ML estimates for real and hypothetical materials (not first-principles results):

When Sr3LaZnIn4Ga3Au8 (space group R-3m) is calculated with ML-r2SCAN, the spectral width of the hyperbolic regime is 0.000 eV.